| compound | symmetry | system | functional | vacuum work function [eV] |
|---|---|---|---|---|
| ZrHf<sub>4</sub>N<sub>4</sub> (1 0 0) surface | C2/m, monoclinic | - | ML-r2SCAN meta-GGA | 3.42 |
| InLa<sub>2</sub>Li (1 0 0) surface | Fm-3m, cubic | - | ML-r2SCAN meta-GGA | 2.82 |
| RuFe (0 0 1) surface | Pmma, orthorhombic | - | ML-r2SCAN meta-GGA | 4.75 |
| dicobalt arsenide (Co<sub>2</sub>As) | I4/mcm, tetragonal | (3 1 2) face | ML-DFT (PBEsol) | 4.69 |
| PaNi3C | Pm-3m | (221) surface | ML-r2SCAN+rVV10 | 3.87 |
| NiLuGe<sub>2</sub> (0 4 1) surface | Cmcm, orthorhombic | - | ML-r2SCAN meta-GGA | 4.03 |
| AlTi<sub>2</sub> (4 1 1) surface | I4/mmm, tetragonal | - | ML-r2SCAN meta-GGA | 3.96 |
| RuMg<sub>7</sub>Y<sub>3</sub> (11-20) surface | P6<sub>3</sub>/mmc, hexagonal | - | ML-r2SCAN meta-GGA | 3.33 |